Properties predicted by machine learning for known or invented materials (not first-principles results):

## Ta6N5 (space group C2/m), (131) surface
an ML model of the study of adsorption in HSE06+D4 (starting from r²SCAN's structures) results
HSE06-D4 E_ad of O: -1.73 eV

## Zr₃VGeCu₄ (001) surface (space group I4₁/amd, no. 141)
ML-RPBE results
RPBE ΔE_ads(*H): -0.60 eV

## AuPt₆Zn (110) surface (space group P4/mmm, no. 123)
ML-RPBE results
ΔE_OH* (RPBE): 0.73 eV

## IrZn2Sb (space group Cmcm), (041) surface
an ML model of the study of adsorption in HSE06 (starting from r²SCAN's structures) results
E_ads of CO (HSE06): -1.51 eV

## Hf4W8Au3 (space group I4mm), (001) surface
ML-RPBE results
RPBE ΔE_ads(*H): 0.01 eV

## ZrN (111) surface (space group Fm3̄m, no. 225)
an ML model of the study of adsorption in HSE06 (starting from r²SCAN's structures) results
HSE06 ΔE_ads(H): -1.29 eV

## cementite-type Co₃C (001) surface
an ML model of the study of adsorption in HSE06+D4 (starting from r²SCAN+rVV10's structures) results
CO adsorption energy (HSE06+D4): -2.04 eV

## Re₂I₃ (101̄2) surface (space group P6₃/mmc, no. 194)
an ML model of the study of adsorption in HSE06+D4 (starting from r²SCAN's structures) results
OH adsorption energy (HSE06+D4): 0.89 eV

## NiCoZn₂ (102) surface (space group P4/mmm, no. 123)
an ML model of the study of adsorption in HSE06 (starting from r²SCAN's structures) results
HSE06 ΔE_ads(O): 0.16 eV

## VSbO2F6 (space group P-1), (010) surface
an ML model of the study of adsorption in HSE06 (starting from r²SCAN+rVV10's structures) results
E_ads of CO (HSE06): -0.13 eV

## HfZn₃ (110) surface (space group Cmcm, no. 63)
ML-RPBE results
RPBE ΔE_ads(*H): -0.20 eV

## GdCo₁₂Ir₆ (022̄1) surface (space group R3̄m, no. 166)
an ML model of the study of adsorption in HSE06+D4 (starting from r²SCAN+rVV10's structures) results
HCOO adsorption energy (HSE06+D4): -2.56 eV

## Nb₅Ru₆ (101̄2) surface (space group P6₃/mcm, no. 193)
ML-RPBE results
RPBE ΔE_ads(*C): 1.09 eV

## Bi₂GeO₅ (310) surface (space group Cmc2₁, no. 36)
an ML model of the study of adsorption in HSE06+D4 (starting from r²SCAN's structures) results
HSE06-D4 E_ad of H: -0.53 eV

## Mg₆AgSn (101) surface (space group P4/mmm, no. 123)
ML-RPBE results
RPBE ΔE_ads(*N): -0.36 eV

## Mn6V4Ga2Ni9Br27 (space group P-31m), (10-12) surface
ML-r2SCAN results
meta-GGA (r2SCAN) adsorption energy for *F: -0.89 eV

## La₃Zr₂Cd (011̄2) surface (space group P3̄m1, no. 164)
ML-RPBE results
RPBE ΔE_ads(*S): -3.45 eV

## Sc₃AsSe₂ (011) surface (space group Immm, no. 71)
ML-r2SCAN results
meta-GGA (r2SCAN) adsorption energy for *O: -1.82 eV

## BeZrOs2 (space group Fm-3m), (110) surface
an ML model of the study of adsorption in HSE06+D4 (starting from r²SCAN's structures) results
CO adsorption energy (HSE06+D4): -3.14 eV

## CdSiP2 (space group I-42d), (110) surface
an ML model of the study of adsorption in HSE06 (starting from r²SCAN+rVV10's structures) results
HSE06 ΔE_ads(O): 0.27 eV

## BaPt₂Sb₂ (100) surface (space group C2/m, no. 12)
ML-RPBE results
ΔE_OH* (RPBE): -0.73 eV

## Hf₄ZnGa₂Sn (112) surface (space group P4/mmm, no. 123)
ML-RPBE results
RPBE ΔE_ads(*H): -0.87 eV

## ThFe3Hg2 (space group P6/mmm), (10-10) surface
ML-RPBE results
RPBE ΔE_ads(*H): -0.57 eV

## SrNiBi2 (space group P4/nmm), (001) surface
ML-RPBE results
RPBE ΔE_ads(*H): 0.05 eV